Values estimated by a neural network for possibly hypothetical materials (not calculations).

ML-HSE06 run on dipalladium silicide (P4/nmm, tetragonal) finished: predicted bandgap = 0.00 eV
ML-r2SCAN+rVV10 with HSE06 band edges run on Fe(110)/Ba2ZnN2(101), coincidence cell 2 (remark: this method failed a lab check) finished: Schottky barrier Φ_n = 0.76 eV
an ML model of a dielectric-dependent hybrid + spin-orbit coupling run on LaInO3/KTaO3, (001) orientation, at the in-plane lattice constant of K0.5Na0.5TaO3 (remark: this method failed a lab check) finished: electron barrier from LaInO3 into KTaO3 = -1.54 eV
ML-r²SCAN run on MgCa17Ba9O27 (P3m1, trigonal) finished: K_0 = 95 GPa
ML-r²SCAN run on TbAg4In8 (I4/mmm), (310) surface finished: work function = 4.12 eV
ML-r²SCAN run on RhWP (Pnma, orthorhombic), single Rh ↔ W site swap, charge: 0 finished: energy cost of swapping two nearby atoms = 1.50 eV
ML-r²SCAN run on Bi3Pt/ZrO2 interface, with 7 interfacial O atoms per nm² (remark: a learned potential made the glass) finished: unrelaxed W_sep = 2.32 J/m^2
ML-HSE06 run on PaNiLiS3 (P21/m, monoclinic) finished: high-frequency dielectric constant = 11.2